Estimated by a model fitted to DFT

With ML-r2SCAN+rVV10, we obtain for orthorhombic ZrGe(010) on top of orthorhombic NiGe(001) a separation work of 2.73 J m⁻².